Learned estimates of DFT results for materials that may not exist (not first-principles results)

When CdPo6Te8 in P-3 is calculated with ML-DFT-r2SCAN, the interband ε2 (1.25 eV) is 36.6.

We ran ML-DFT-r2SCAN on AlAg3 in Pnma and found that its interband ε2 (1.25 eV) is 30.8.

We ran ML-DFT-r2SCAN on Ga4Ir2ZnLa in R-3m and found that its interband ε2 (1.25 eV) is 26.6.

When La2Sm2In3Sb3Pd6 in P4/m is calculated with ML-DFT-r2SCAN, the interband ε2 (1.25 eV) is 22.6.

We ran ML-DFT-r2SCAN on Y3IrPt2Zn3 in P-62m and found that its interband ε2 (1.25 eV) is 31.1.

We ran ML-DFT-r2SCAN on Al2Ge2BPt2Pb12 in Pmm2 and found that its interband ε2 (1.25 eV) is 49.6.

We ran ML-DFT-r2SCAN on ZnTiY2As2O2 in P-4m2 and found that its interband ε2 (1.25 eV) is 4.07.

We ran ML-DFT-r2SCAN on Ca2InCuSi4Rh6 in P-4m2 and found that its interband ε2 (1.25 eV) is 31.7.

When MoSrZrSb in P-3m1 is calculated with ML-DFT-r2SCAN, the interband ε2 (1.25 eV) is 15.0.

We ran ML-DFT-r2SCAN on ZrCuNi2 in Pm-3m and found that its interband ε2 (1.25 eV) is 19.8.

When PdZnAl4 in I41/amd is calculated with ML-DFT-r2SCAN, the interband ε2 (1.25 eV) is 7.6.

We ran ML-DFT-r2SCAN on BaTa2AlGa2Ni2Rh2 in R3m and found that its interband ε2 (1.25 eV) is 20.7.

When YZrGe2Ga4 in Amm2 is calculated with ML-DFT-r2SCAN, the interband ε2 (1.25 eV) is 38.9.

We ran ML-DFT-r2SCAN on CaY3Mg2SbRu3 in P4/mbm and found that its interband ε2 (1.25 eV) is 26.1.

When W6Au2Sr in P4/mmm is calculated with ML-DFT-r2SCAN, the interband ε2 (1.25 eV) is 29.0.

We ran ML-DFT-r2SCAN on SrLa3Mg2Co18 in P-6m2 and found that its interband ε2 (1.25 eV) is 34.8.

We ran ML-DFT-r2SCAN on W3CaB4 in Pmm2 and found that its interband ε2 (1.25 eV) is 25.8.

When BiPtCa2N in P4/mmm is calculated with ML-r2SCAN+rVV10, the interband ε2 (1.25 eV) is 6.3.

When VGa4Zn in C2/m is calculated with ML-DFT-r2SCAN, the interband ε2 (1.25 eV) is 34.8.

When YTi5 in Pmmn is calculated with ML-DFT-r2SCAN, the interband ε2 (1.25 eV) is 35.7.

We ran ML-DFT-r2SCAN on Zr5CuS10 in P1 and found that its interband ε2 (1.25 eV) is 1.38.

We ran ML-DFT-r2SCAN on Ga2Li3Pd4 in C2/m and found that its interband ε2 (1.25 eV) is 17.2.

When Pd2IrHf in P4/mmm is calculated with ML-DFT-r2SCAN, the interband ε2 (1.25 eV) is 19.0.

When Ga2YLa2 in C2/m is calculated with ML-DFT-r2SCAN, the interband ε2 (1.25 eV) is 30.5.